Properties predicted by machine learning for real and hypothetical materials:

When a hexagonal Ga<sub>2</sub>NY<sub>2</sub>(0001) slab (P6<sub>3</sub>/mmc, #194) is calculated with ML-r2SCAN, the WF is 3.65 eV.

When LaIr<sub>5</sub> on top of diamond(110) is calculated with ML-r2SCAN, the interfacial energy is 3.72 J m⁻².

We ran ML-r2SCAN+rVV10 on triclinic Cl<sub>6</sub>PuRb<sub>2</sub> (P-1, #2) and found that its m<sub>e</sub>* is 17.6 m_e.

When orthorhombic Ba<sub>5</sub>O<sub>2</sub>Sb<sub>2</sub> (Ima2, #46) is calculated with ML-r2SCAN+rVV10, the hole effective mass m<sub>h</sub>* is 0.68 m_e.

When the (100) surface of CdAl2I8 (C2/m) is calculated with ML-r2SCAN+rVV10, the E<sub>vac</sub> − E<sub>VBM</sub> is 6.58 eV.

We ran ML-HSE06+SOC on the Ga<sub>0.375</sub>Al<sub>0.625</sub>N–Ga<sub>0.625</sub>In<sub>0.375</sub>N heterointerface, (0001) orientation, at the in-plane lattice constant of GaN (remark: this method failed a lab check) and found that its conduction-band edge of In<sub>0.375</sub>Ga<sub>0.625</sub>N above that of Al<sub>0.625</sub>Ga<sub>0.375</sub>N is -1.58 eV.

We ran ML-r2SCAN on trigonal Be<sub>4</sub>Hf<sub>3</sub>Ru<sub>28</sub>Ti<sub>21</sub> (P3m1, #156) and found that its plasma energy ħω_p (r2SCAN) is 3.85 eV.

When a film of Pt<sub>3</sub>Te<sub>4</sub>(0001) on AlO<sub>2</sub>H(100) is calculated with ML-r2SCAN+rVV10 with HSE06 band edges (remark: this method failed a lab check), the barrier height Φ<sub>Bn</sub> is 4.50 eV.

When tetragonal AuPt<sub>2</sub>Sc (P4/mmm, #123) is calculated with ML-r2SCAN, the Drude plasma frequency is 2.68 eV.

We ran ML-r2SCAN+rVV10 on NiF<sub>2</sub>(100) grown on NaHF<sub>2</sub>(01-12) (remark: this method failed a lab check) and found that its work of separation (WoS) is 0.71 J m⁻².

When a (110)-oriented surface of cubic gadolinium pyrogermanate (Gd<sub>2</sub>Ge<sub>2</sub>O<sub>7</sub>) (Fd-3m, #227) is calculated with ML-PBEsol, the E<sub>vac</sub> − E<sub>VBM</sub> is 5.24 eV.

We ran ML-r2SCAN+rVV10 on Ga(010) on Nb2O5(111) (B-type pentoxide structure) (remark: this method failed a lab check) and found that its interfacial cleavage energy is 0.76 J m⁻².

We ran ML-r2SCAN on Rb4OsO4 (C2/m) and found that its hole effective mass m<sub>h</sub>* is 31.4 m_e.

When bilayer YI<sub>3</sub> is calculated with ML-r2SCAN+rVV10 (remark: this method failed a lab check), the reversible work of separation per unit interface area is 0.171 J m⁻².

We ran ML-r2SCAN on tetragonal Be<sub>2</sub>S<sub>4</sub>Si (I-42m, #121) and found that its modulus of elasticity in shear is 44.6 GPa.

We ran ML-DD-RSH-CAM on a N substitutional on O in rhombohedral B<sub>2</sub>CaO<sub>6</sub>Sn (R-3, #148) (remark: further charges may be stable) and found that its acceptor ionization energy (0/1−) is 4.88 eV.

When amorphous In59La22Zr19 oxide is calculated with ML-r2SCAN+rVV10 (remark: a learned potential made the glass), the ρ is 6.40 g/cm³.

We ran ML-r2SCAN+rVV10 on B-terminated W<sub>2</sub>B(001) covered by Ag(001) (remark: this method failed a lab check) and found that its interfacial cleavage energy is 2.39 J m⁻².

When largely disordered SiTa on amorphous ZrO<sub>2</sub> is calculated with ML-r2SCAN (remark: a learned potential made the glass; this method failed a lab check), the effective work function is 3.92 eV.

We ran ML-r2SCAN on BaSr2PtC4 (C2/m) and found that its Drude plasma frequency is 2.27 eV.

When amorphous H55Zr18Ti16N11 at 2.229 g/cm³ is calculated with ML-r2SCAN+rVV10 (remark: a learned potential made the glass), the elastic modulus is 150 GPa.

We ran ML-HSE06+SOC on the AlP<sub>0.125</sub>As<sub>0.875</sub>–ZnSe heterointerface, (110) orientation, at the in-plane lattice constant of ZnSe (remark: this method failed a lab check) and found that its conduction-band edge of ZnSe above that of AlAs<sub>0.875</sub>P<sub>0.125</sub> is -0.09 eV.

When glassy Ge<sub>29</sub>As<sub>9</sub>Te<sub>43</sub>Se<sub>19</sub> (at.%) is calculated with ML-r2SCAN+D3 (remark: a learned potential made the glass), the formation energy per atom is 0.01 eV/atom.

We ran ML-r2SCAN with hybrid band edges on the GaN–amorphous Al<sub>2</sub>Mg<sub>2</sub>O<sub>5</sub> interface (remark: a learned potential made the glass; this method failed a lab check) and found that its electron barrier height is 1.80 eV.